Machine-learning estimates, not calculations

CsF(100) on Ga2AsP(100) [zincblende (110)]; ML-r²SCAN+rVV10; work of separation: 0.23 J/m²
Fm-3m ZrC(100) on P4/mmm K2PdCl4(111); ML-r²SCAN+rVV10 (remark: this method failed a lab check: work of separation); work of separation: 0.57 J/m²
CuBS2(103) on Nb2O5(100); ML-r²SCAN+rVV10; work of separation: 0.63 J/m²
YNi2(100) on LuIr2(100); ML-r²SCAN+rVV10; work of separation: 5.22 J/m²
I4/mcm TiSb2(110) on Pm-3m LaSn3(100); ML-r²SCAN+rVV10; work of separation: 1.73 J/m²
SiO2(100) (rutile type) covered by Sr(111); ML-r²SCAN+rVV10 (remark: this method failed a lab check: a work of adhesion's change between two substrates); work of separation: 0.86 J/m²
Ru(0001) on SrMg2N2(10-11); ML-r²SCAN+rVV10 (remark: this method failed a lab check: work of separation); work of separation: 1.63 J/m²
Bi2TeO6(010) on TiO2(112) (I4_1/amd); ML-r²SCAN+rVV10; work of separation: 1.48 J/m²